Estimates, from a fitted model

For each compound: ML-estimated Debye temperature Θ_D [kelvins]; ML-estimated volume per atom [Å³]; ML-estimated heat of formation [eV/at.]; ML-estimated tensile modulus [GPa]; ML-estimated modulus of compression [GPa]
Mn12TeOs4 (#204): 352, 13.71, -0.10, 205, 150
PrEr3S6: 279, 22.8, -2.35, 91, 78
SbCo0.31Ge1.69: 297, 21.1, -0.10, 112, 78
ZrBiAu: 191, 22.4, -0.48, 102, 100
Sr2CuSe0.17W0.83O6: 363, 12.36, -2.45, 146, 140
TiAlPd2: 256, 14.91, -0.70, 103, 150
Ba3ZnPtO6: 324, 15.50, -2.24, 123, 110
Cu4Sb9.92Sn2.08: 212, 26.3, -0.04, 62, 56
MnCoF4: 412, 12.37, -2.63, 87, 90
LuAuFe4: 301, 14.92, -0.20, 159, 140
Cu2W3Se4: 219, 19.10, -0.33, 89, 69
YSi7H2N9: 688, 11.62, -1.17, 191, 120
Rh1.08Ge0.92Si0.08 (#198): 361, 14.44, -0.56, 177, 170
RbTa2O2: 329, 15.08, -1.79, 213, 150
AgAsBa2O6Pb: 256, 16.92, -1.97, 79, 72
YSbAu: 234, 23.6, -0.88, 104, 80
Mg0.1Fe0.9F2: 437, 12.05, -2.61, 91, 100
Pd3Te16Zr4: 171, 28.1, -0.68, 46.6, 34
LaGe3Au: 256, 20.9, -0.56, 96, 90
NiIrBi3: 161, 22.8, -0.07, 75, 73
YRe2GeNb: 283, 18.26, -0.41, 186, 170
NdAs12Ru4 (#204): 352, 18.07, -0.49, 179, 130
Nb0.92Se0.08: 281, 17.95, -0.13, 139, 170
In0.9K0.1: 140, 28.1, -0.12, 29.4, 32